ML estimates for possibly hypothetical materials (not simulated directly):

crystal & symmetry & system & theory & remark & result \\
\hline
Fm-3m Au(111) on P21/m TaO3(001) & - & - & ML-r²SCAN+rVV10 & this method failed a lab check & interfacial work of separation 0.4 J/m^2 \\
tetragonal Ba$_{6}$Y$_{4}$S$_{9}$O$_{3}$ & I4/mmm & - & ML-HSE06 & - & predicted bandgap 2.7 eV \\
Ti20Zn8InHg7 & P-3m1 & - & ML-r2SCAN & - & plasma frequency 1.9 eV \\
monoclinic Hf$_{2}$Sb$_{8}$O$_{21}$ & C2/m & hafnium vacancy hopping, ion charge: 1, path: the easiest & ML-HSE06 on a learned potential's paths & - & E$_{mig}$ 3.4 eV \\
AlGaP (Al content 56.25%)/Si heterojunction grown on GaP(001) & - & - & ML-HSE06 + spin-orbit coupling & this method failed a lab check & conduction band discontinuity ΔE$_{c}$ (positive if higher in Si) -0.2 eV \\
AlGaSb (Al content 31.25%)/ZnCdSe (Zn content 18.75%) heterojunction grown on GaSb(001) & - & - & ML-HSE06 + spin-orbit coupling & this method failed a lab check & valence band discontinuity ΔE$_{v}$ (positive if higher in Al$_{0.3125}$Ga$_{0.6875}$Sb) 1.3 eV \\
amorphous aluminum germanium lead oxide (Ge/(Al+Ge+Pb) = 0.07, Pb/(Al+Ge+Pb) = 0.02) & - & - & ML-r2SCAN & a learned potential made the glass & low-frequency dielectric constant 9 \\
NiCaZn2 & P4/mmm & (111) surface & an ML model of the study of adsorption in HSE06+D4 (starting from r²SCAN's structures) & - & CH$_{3}$ adsorption energy (HSE06+D4) 0.4 eV \\